* sodium iodide (100)/silver aluminate (10-10) stack: ML-r2SCAN+rVV10 with HSE06 band edges valence-band edge of NaI above that of AgAlO2 0.43 eV
* Sc-doped SiO2 glass (12 cation % Sc): ML-DFT-HSE06 (remark: a learned potential made the glass) predicted band gap including tail states 6.01 eV
* Ho2Sc4Zn23 in Fm-3m: ML-DFT-r2SCAN (remark: 4f levels left out) predicted band-gap energy 0.00 eV
* Mg-Ge-Ca-O glass (cation ratio Mg:Ge:Ca = 52:40:8): ML-r2SCAN+rVV10 (remark: a learned potential made the glass) Young modulus 99 GPa
* Ga8Gd7O24Tm in Cm: ML-DFT-r2SCAN formation energy from the elements -2.97 eV/atom
* Mg49.7Al3.7O28.8N17.7 glass: ML-DFT-r2SCAN (remark: a learned potential made the glass) static dielectric constant ε0 11.1
* BaUNbO6 in P-31c: ML-r2SCAN+U shear modulus μ 33.7 GPa
* B2Pd8SrY in P-3m1: ML-DFT-r2SCAN formation energy from the elements -0.59 eV/atom
* ordered Sr0.5Ca0.5Te0.5Se0.5 in P63mc: ML-DFT-r2SCAN electronic part of the relative permittivity (εel) 5.27
* amorphous Sb81Sr8Ta7Ti4 oxynitride with 23% N: an ML model of a learned potential mass per unit volume 5.28 g cm⁻³
* film of Nb0.9Ta0.1O2.5 on indium phosphide: ML-r2SCAN with hybrid band edges (remark: a learned potential made the glass; this method failed a lab check) conduction-band offset ΔEc (Nb0.9Ta0.1O2.5 minus InP) 1.25 eV
* Al-Zr-O glass (cation ratio Al:Zr = 62:38): ML-r2SCAN+rVV10 (remark: a learned potential made the glass) formation energy -3.40 eV/atom
* β-Al0.5In0.5GaO3/β-Al0.25In0.25Ga1.5O3 on β-Al0.25Ga1.75O3(010): an ML model of a dielectric-dependent hybrid + spin-orbit coupling (remark: this method failed a lab check) conduction-band edge of β-Al0.25In0.25Ga1.5O3 above that of β-Al0.5In0.5GaO3 0.12 eV
* Ge1−xSnx (x = 0.125)/Si1−xGex (x = 0.28125) interface on a (001) Si0.75Ge0.25 substrate: ML-HSE06 + spin-orbit coupling (remark: this method failed a lab check) valence-band edge of Ge0.875Sn0.125 above that of Si0.71875Ge0.28125 1.02 eV
* ytterbium–H-terminated diamond (100) interface: ML-r2SCAN with HSE06 band edges (remark: this method failed a lab check) electron barrier height 3.64 eV
* ClLi5 in P-3m1, (0001) slab: ML-RPBE RPBE Ead(CO) -0.61 eV
* hexagonal boron nitride (0001)/tin dioxide (101) stack: ML-r2SCAN+rVV10 with HSE06 band edges valence-band edge of BN above that of SnO2 1.78 eV
* LaRhYZn in Pmmn: ML-DFT-r2SCAN B0 65 GPa
* Sr2HGaO3S in P4/nmm, Ir on Sr's site: ML-DFT-HSE06 (remark: further charges may be stable) charge-state transition level (1−/0) referenced to the VBM 2.07 eV
* ordered AlSb0.75As0.25 in P-43m, arsenic-on-antimony antisite, Δμ at the growth limit of lowest defect ΔHf: ML-r2SCAN+rVV10 with HSE06 band edges (remark: further charges may be stable) defect formation energy with EF halfway between the VBM and CBM -0.01 eV
* O9Sr3W2 in R-3c, oxygen vacancy, Δμ at the growth limit of lowest defect ΔHf: ML-r2SCAN with HSE06 band edges (remark: further charges may be stable) defect formation energy with EF halfway between the VBM and CBM 0.13 eV
* LiInMo2O8 (lithium indium molybdate) in P21/c, (120) slab, from the bulk band edges: ML-DFT-HSE06 IP 9.30 eV
* B2FeO4 in I-4: ML-DFT-r2SCAN (remark: without LO-TO splitting) ω_max(Γ) 1035 cm⁻¹
* Al2As3CuRe2Te2 in Pbcm: ML-GW (G0W0@HSE06) predicted band-gap energy 1.13 eV
* Ag3GaLa4Pd6Sr8 in Fmm2: ML-DFT-r2SCAN shear modulus μ 15.1 GPa
* Be3Si/hafnium oxide interface, interfacial oxygen 4.5 nm⁻²: ML-DFT-r2SCAN (remark: a learned potential made the glass) unrelaxed work of separation 3.79 J/m^2
* ScOCl in Pmmn, F on O's site, in the growth that favours it most: ML-r2SCAN+rVV10 with HSE06 band edges (remark: further charges may be stable) defect formation energy with EF halfway between the VBM and CBM -1.12 eV
* zirconium (0001) deposited on germanium nitride (10-10): ML-r2SCAN+rVV10 (remark: this method failed a lab check) interface separation energy 4.33 J/m^2
* Sn3Ta/silica interface: ML-DFT-r2SCAN (remark: a learned potential made the glass; this method failed a lab check) WF_eff 4.29 eV
* film of Nb0.5Hf0.5O1.64N0.41 on 4H-SiC: ML-r2SCAN with hybrid band edges (remark: a learned potential made the glass; this method failed a lab check) conduction-band offset ΔEc (Nb0.5Hf0.5O1.64N0.41 minus 4H-SiC) -0.53 eV
* In0.375Ga0.625As0.5P0.5/GaAs0.875Sb0.125 on Al0.4375Ga0.5625As(001): ML-HSE06 + spin-orbit coupling (remark: this method failed a lab check) valence-band edge of In0.375Ga0.625As0.5P0.5 above that of GaAs0.875Sb0.125 -0.37 eV
* amorphous Si46Na37Al17 oxide: ML-r2SCAN+rVV10 (remark: a learned potential made the glass) Young modulus 57 GPa